Neural-network predictions (not simulated directly):

[ML-HSE06 hybrid DFT] CuZn7In16O32 in P-43m: predicted band gap = 2.36 eV
[ML-HSE06 hybrid DFT] Cd4Ti7N12 in C2: predicted band gap = 2.09 eV